Estimated by a model fitted to DFT

ML-predicted HSE06 run on corundum (aluminum oxide), Ti-P pair (Ti_Al–P_O) finished: Eb for (P_O–Ti_Al)^× from P_O′ + Ti_Al^• (> 0 is attractive) = 1.62 eV